These calculated values have been blurred a little, so none is exact

approximate HSE06 gives the Ag_{Si}–H_{i} pair in diamond cubic Si a (+1/0) charge transition level above the VBM of -0.3 eV.
approximate r2SCAN predicts that Mn hopping between interstitial positions in bixbyite In2O3 (q=+3, unpaired electrons: 4) (remark: r2SCAN's barrier changed by +0.40 eV from the smaller supercell to the larger, so it may not be converged in the cell's size) has a three-dimensional migration energy of 1.36 eV.
approximate HSE06 predicts that Si on Y's site next to Zr on Y's site in cubic Y2O3 (Ia-3) has a (+3/+2) charge transition level below the CBM of 5.23 eV.
approximate HSE06 predicts that the V_{Ca}–V_{Ca} pair in calcium fluoride CaF2 (#225) (remark: the host may rearrange around v_Ca–v_Ca(0); the host may rearrange around v_Ca(0)) has a pair binding energy (positive means attraction) for V_{Ca}[0] + V_{Ca}[0] ⇌ (V_{Ca}-V_{Ca})[0] of 1.19 eV.
approximate HSE06 predicts that the Al_{Hf}–W_{Hf} pair in ordered Hf0.5Zr0.5O2 (#7) (ordered alloy) (remark: some electrons of Al_Hf–W_Hf(-4) may be the host's own; Al_Hf–W_Hf(-4) may not be converged; some electrons of W_Hf(-3) may be the host's own) has a pair binding energy (positive means attraction) for Al_{Hf}[−1] + W_{Hf}[−3] ⇌ (Al_{Hf}-W_{Hf})[−4] of 0 eV.
approximate HSE06 gives the Sc_{Al}–V_{N} pair in wurtzite AlN a pair binding energy (positive means attraction) for Sc_{Al}[0] + V_{N}[+1] ⇌ (Sc_{Al}-V_{N})[+1] of 0.72 eV.
approximate r2SCAN predicts that the Ru–vacancy pair moving on the Ti sublattice in hcp Ti has a three-dimensional migration energy of 1.26 eV.
approximate r2SCAN predicts that Zr hopping between interstitial positions in bulk 2H-MoS2 (q=0) (remark: In r2SCAN a form with the displaced host atom further from the guest, or the host further rearranged, lies up to 0.3 eV below the lowest compact form) has a migration barrier within the (0 0 1) plane of 1.09 eV.
approximate HSE06 gives the Hf_{Zr}–N_{O} pair in monoclinic ZrO2 a pair binding energy (positive means attraction) for EF at the CBM of 0.07 eV.
approximate r2SCAN gives Si hopping between interstitial positions in polar orthorhombic HfO2 (q=0) an Em along [0 0 1] of 1.1 eV.
approximate HSE06 predicts that N on Ge's site next to N on Ge's site in diamond-cubic Ge (Fd-3m) has a pair binding energy (positive means attraction) for EF at the CBM of 1.23 eV.
approximate HSE06 gives Sr on La's site in hexagonal La2O3 (P-3m1) (remark: the host may rearrange around Sr_La(+1)) a (+1/0) charge transition level above the VBM of 0.3 eV.
approximate HSE06 gives O migration by the interstitial mechanism in WSe2 (P63/mmc) (bulk 2H, charge 0) a migration barrier within the (0 0 1) plane of 1.87 eV.
approximate r2SCAN gives the Cl–vacancy pair moving on the Te sublattice in zinc-blende CdTe (q=+1) (remark: The lowest form's or the saddle's largest moves, in the smaller cell and then in HSE06, add up to over 0.8 Å, so HSE06's value is less sure) a three-dimensional migration energy of 1.65 eV.
approximate r2SCAN predicts that Zr hopping between interstitial positions in orthorhombic YF3 (q=+4) (remark: The lowest form's or the saddle's largest moves, in the smaller cell and then in HSE06, add up to over 0.8 Å, so HSE06's value is less sure) has an Em along [0 1 0] of 1.23 eV.
approximate HSE06 gives the Al_{Si}–V_{Si} pair in 4H-SiC (#186) (remark: Al_Si–v_Si(-1) can rearrange into a lower defect; Al_Si–v_Si can rearrange into a lower defect; v_Si can rearrange into a lower defect) a pair binding energy (positive means attraction) for Al_{Si}[−1] + V_{Si}[0] ⇌ (Al_{Si}-V_{Si})[−1] of -0.2 eV.
approximate HSE06 gives O on N's site next to interstitial F in wurtzite GaN (P63mc) (remark: F_i can rearrange into a lower defect) a pair binding energy (positive means attraction) for neutral defects of 3.77 eV.
approximate HSE06 predicts that the B_{Si}–V_{O} pair in HfSiO4 (#141) (remark: B_Si–v_O(-4) has rearranged away from the named sites; some electrons of B_Si–v_O(-4) may be the host's own; B_Si–v_O(-4) may not be converged; B_Si–v_O(-5) has rearranged away from the named sites; some electrons of B_Si–v_O(-5) may be the host's own; B_Si–v_O(-5) may not be converged) has a (−4/−5) charge transition level above the VBM of 6.52 eV.
approximate HSE06 predicts that the Si–vacancy pair moving on the Zn sublattice in zinc-blende ZnSe (q=0) has a three-dimensional migration energy of 2.08 eV.
approximate HSE06 predicts that the Sn_{Si}–Li_{i} pair in alpha-quartz SiO2 (#154) has a pair binding energy (positive means attraction) for EF at the VBM of 0.29 eV.
approximate HSE06 predicts that the Li_{Be}–Li_{Be} pair in bromellite (BeO) has a pair binding energy (positive means attraction) for Li_{Be}[−1] + Li_{Be}[0] ⇌ (Li_{Be}-Li_{Be})[−1] of 0.44 eV.
approximate HSE06 gives N on O's site next to Na on Sn's site in α-SnO (P4/nmm) a pair binding energy (positive means attraction) for EF at midgap of -0.58 eV.
approximate r2SCAN gives Cu hopping between interstitial positions in zinc-blende GaSb (q=+1) a three-dimensional migration energy of 0.41 eV.
approximate r2SCAN gives the C–vacancy pair moving on the N sublattice in zinc-blende BN (q=0) a three-dimensional migration energy of 7.35 eV.